Neural-network predictions (not calculations).

ML-r2SCAN shifted to the HSE06 gap run on Sr5Li3H23Ir4 in I4mm finished: estimated absorption onset relative to the band gap = 0.346 eV
ML-r2SCAN+U shifted to the HSE06 gap run on Mg2GeF8 in C2/m finished: estimated absorption onset relative to the band gap = 0.284 eV
ML-r2SCAN+U+rVV10 shifted to the HSE06 gap run on Fe7Te2I10 in C2/m finished: estimated absorption onset relative to the band gap = 0.286 eV
ML-r2SCAN+rVV10 shifted to the HSE06 gap run on YbNaK2Cl6 in Fm-3m finished: estimated absorption onset relative to the band gap = 0.055 eV
ML-r2SCAN shifted to the HSE06 gap run on Ag2SrF6 in Cmcm finished: estimated absorption onset relative to the band gap = 0.059 eV
ML-r2SCAN+U shifted to the HSE06 gap run on TmSbTeO6 in P-31c (remark: 4f levels left out) finished: estimated absorption onset relative to the band gap = 0.264 eV
ML-r2SCAN shifted to the HSE06 gap run on AcFrO2 in P6_3/mmc finished: estimated absorption onset relative to the band gap = 0.429 eV
ML-r2SCAN+U shifted to the HSE06 gap run on potassium pentafluoromanganate(III) in P4/mmm finished: estimated absorption onset relative to the band gap = 1.617 eV
ML-r2SCAN shifted to the HSE06 gap run on Bi3Ba4NaO12 in Im-3m finished: estimated absorption onset relative to the band gap = 0.482 eV
ML-r2SCAN+rVV10 shifted to the HSE06 gap run on PaCs2N3 in C2/m finished: estimated absorption onset relative to the band gap = 0.250 eV
ML-r2SCAN+U shifted to the HSE06 gap run on MnNiNa2O4 in P2/m finished: estimated absorption onset relative to the band gap = 0.536 eV
ML-r2SCAN+rVV10 shifted to the HSE06 gap run on Se9H15YO12 in Cc finished: estimated absorption onset relative to the band gap = 0.060 eV
ML-r2SCAN shifted to the HSE06 gap run on Co5RbS8 in C2/m finished: estimated absorption onset relative to the band gap = 0.300 eV
ML-r2SCAN+U shifted to the HSE06 gap run on AlMnBiO6 in P-31c finished: estimated absorption onset relative to the band gap = 0.216 eV
ML-r2SCAN+U shifted to the HSE06 gap run on NiPdRh2O6 in P21/c finished: estimated absorption onset relative to the band gap = 0.091 eV
ML-r2SCAN shifted to the HSE06 gap run on YbNa3Si2O7 in P6_3/m finished: estimated absorption onset relative to the band gap = 0.049 eV
ML-r2SCAN shifted to the HSE06 gap run on Sm2Bi(SH)S4 in Cmc21 (remark: 4f levels left out) finished: estimated absorption onset relative to the band gap = 0.403 eV
ML-r2SCAN+rVV10 shifted to the HSE06 gap run on NpNaH2I8 in P-1 finished: estimated absorption onset relative to the band gap = 0.095 eV
ML-r2SCAN+U+rVV10 shifted to the HSE06 gap run on BiScI6 in C2/m finished: estimated absorption onset relative to the band gap = 0.142 eV
ML-r2SCAN shifted to the HSE06 gap run on NbTaK2O6 in P4mm finished: estimated absorption onset relative to the band gap = 1.240 eV
ML-r2SCAN shifted to the HSE06 gap run on Hg3Ti2MgGe4Se4O20 in C2/c finished: estimated absorption onset relative to the band gap = 0.219 eV
ML-r2SCAN shifted to the HSE06 gap with spin–orbit coupling run on PbSr2Te3 in Immm finished: estimated absorption onset relative to the band gap = 0.023 eV
ML-r2SCAN shifted to the HSE06 gap run on Sc2Sr3TeO9 in P6_3mc finished: estimated absorption onset relative to the band gap = 0.595 eV
ML-r2SCAN+rVV10 shifted to the HSE06 gap run on YSbTeS3 in P-1 finished: estimated absorption onset relative to the band gap = 0.354 eV